Surrogate-model predictions

Within ML-estimated r2SCAN+rVV10, a film of hexagonal Pt<sub>2</sub>B (0001) on triclinic Mg<sub>2</sub>V<sub>2</sub>O<sub>7</sub> (010) (remark: this method failed a lab check: work of separation) is found to have a work of separation of 0.91 J/m².
Within ML-estimated r2SCAN+rVV10, a film of cubic Th (111) on monoclinic Ta<sub>6</sub>S (100) is found to have a work of separation of 2.94 J/m².
Within ML-estimated r2SCAN+rVV10, Pm-3m HoMg(100) on I4/mmm Rb2HgO2(001) (remark: this method failed a lab check: work of separation) is found to have a work of separation of 0.97 J/m².
Within ML-estimated r2SCAN+rVV10, a film of cubic SrTl (110) on cubic Rb<sub>2</sub>S (110) (remark: this method failed a lab check: work of separation) is found to have a work of separation of 0.79 J/m².
Within ML-estimated r2SCAN+rVV10, a film of cubic CuS<sub>2</sub> (100) on cubic CrN (100) (remark: this method failed a lab check: work of separation) is found to have a work of separation of 0.95 J/m².
Within ML-estimated r2SCAN+rVV10, Zr(0001) on Li2O(110) (antifluorite structure) (remark: this method failed a lab check: a work of adhesion's change between two substrates) is found to have a work of separation of 1.74 J/m².
a film of cubic YPt<sub>2</sub> (110) on hexagonal Ti<sub>2</sub>GaC (0001) was studied in ML-estimated r2SCAN+rVV10, where its work of separation equals 4.37 J/m².
Within ML-estimated r2SCAN+rVV10, RuAl (110) on LaInO<sub>3</sub> (001) (remark: this method failed a lab check: a work of adhesion's change between two substrates) is found to have a work of separation of 2.22 J/m².
a film of cubic CoSi (100) on tetragonal TiH<sub>2</sub> (101) was studied in ML-estimated r2SCAN+rVV10, where its work of separation equals 2.47 J/m².
a film of cubic TiC (100) on orthorhombic Cs<sub>2</sub>P<sub>3</sub> (111) was studied in ML-estimated r2SCAN+rVV10 (remark: this method failed a lab check: work of separation), where its work of separation equals 0.47 J/m².
Within ML-estimated r2SCAN+rVV10, R-3m B13C2(0001) on P6/mmm ZrB2(0001) is found to have a work of separation of 5.46 J/m².
Within ML-estimated r2SCAN+rVV10, CuAu (101) on B-terminated AlB<sub>2</sub> (0001) (remark: this method has passed no lab check, and failed one on pairs that react) is found to have a work of separation of 2.35 J/m².